CrFe6Co4Se15 [Fd-3m] by ML-r2SCAN => stiffness matrix element C12 45 GPa